Estimated by a model fitted to DFT

1. tungstenite (tungsten disulfide) (P6_3/mmc), substitutional Al impurity at the W site neighboring a substitutional Se impurity at the S site: ML-DFT-HSE06 (remark: shallow levels aren't counted) E(−1/−2) - E_VBM 0.56 eV
2. α-quartz silica (P3_221), substitutional Mg impurity at the Si site neighboring an interstitial Be atom: ML-estimated DFT-HSE06 (remark: shallow levels aren't counted) E(−1/−2) - E_VBM 6.65 eV
3. o-hafnium oxide (Pca2_1), interstitial H atom neighboring an interstitial Li atom: estimated DFT-HSE06 (remark: shallow levels aren't counted) E(+2/0) - E_VBM 3.82 eV
4. 4H-silicon carbide (P6_3mc), missing Si atom neighboring an interstitial Ni atom: ML-DFT-HSE06 (remark: shallow levels aren't counted) E(−2/−3) - E_VBM 3.09 eV
5. alpha-alumina, substitutional Fe impurity at the Al site neighboring a substitutional Ge impurity at the Al site: ML-DFT-HSE06 (remark: shallow levels aren't counted) E(+2/+1) - E_VBM 0.65 eV
6. beta-gallium oxide (C2/m), substitutional Mo impurity at the Ga site neighboring a missing O atom: ML-estimated DFT-HSE06 (remark: shallow levels aren't counted) E(+3/+2) - E_VBM 2.23 eV
7. ZnTe (zinc telluride) (F-43m), substitutional Cl impurity at the Te site neighboring a substitutional Y impurity at the Zn site: ML-DFT-HSE06 (remark: shallow levels aren't counted) E(+2/0) - E_VBM 1.34 eV
8. C (carbon) (Fd-3m), Ga substitutional neighboring an In substitutional: estimated DFT-HSE06 (remark: shallow levels aren't counted) E(+2/+1) - E_VBM 0.21 eV
9. wurtzite aluminum nitride (P6_3mc), substitutional Be impurity at the Al site neighboring a N interstitial: ML-predicted DFT-HSE06 (remark: shallow levels aren't counted) E(0/−1) - E_VBM 2.97 eV
10. HfZrO4 (HZO) (Pc), substitutional Ti impurity at the Hf site neighboring a substitutional Zn impurity at the Hf site, modeled as an ordered alloy: ML-estimated DFT-HSE06 (remark: shallow levels aren't counted) E(0/−1) - E_VBM 1.12 eV
11. hexagonal gallium nitride, substitutional Fe impurity at the Ga site neighboring an interstitial Mn atom: ML-DFT-HSE06 (remark: shallow levels aren't counted) E(0/−1) - E_VBM 2.96 eV
12. gallium antimonide-I, interstitial Cl atom neighboring a Sb interstitial: ML-predicted DFT-HSE06 (remark: shallow levels aren't counted) E(+2/+1) - E_VBM 0.12 eV
13. diamond-cubic Ge (Fd-3m), Ga on Ge's site next to interstitial C: ML-predicted DFT-HSE06 (remark: shallow levels aren't counted) E(+1/0) - E_VBM 0.1 eV
14. diamond cubic silicon (Fd-3m), Cl substitutional neighboring a Zn substitutional: estimated DFT-HSE06 (remark: shallow levels aren't counted) E(+1/0) - E_VBM 0.92 eV
15. tetragonal germanium dioxide, substitutional As impurity at the Ge site neighboring an interstitial vanadium atom: ML-DFT-HSE06 (remark: shallow levels aren't counted) E(0/−1) - E_VBM 3.6 eV
16. hexagonal lanthanum oxide, substitutional As impurity at the La site neighboring an interstitial F atom: ML-DFT-HSE06 (remark: shallow levels aren't counted) E(+1/−1) - E_VBM 2.72 eV
17. β-silicon nitride, missing N atom neighboring an interstitial Be atom: ML-estimated DFT-HSE06 (remark: shallow levels aren't counted) E(+1/−1) - E_VBM 3.86 eV
18. monoclinic zirconia, substitutional Ca impurity at the Zr site neighboring antisite O on the Zr sublattice: ML-estimated DFT-HSE06 (remark: shallow levels aren't counted) E(0/−1) - E_VBM 1.51 eV
19. rhombohedral perovskite lanthanum aluminate, substitutional Si impurity at the O site neighboring a substitutional Y impurity at the Al site: ML-DFT-HSE06 (remark: shallow levels aren't counted) E(+4/+2) - E_VBM 2.49 eV
20. Si2N2O (Cmc21), Ca on Si's site next to O on N's site: ML-DFT-HSE06 (remark: shallow levels aren't counted) E(+1/0) - E_VBM 0.89 eV
21. fluorite ceria, substitutional Sn impurity at the Ce site neighboring an interstitial Li atom: estimated DFT-HSE06 (remark: shallow levels aren't counted) E(+1/0) - E_VBM 3.1 eV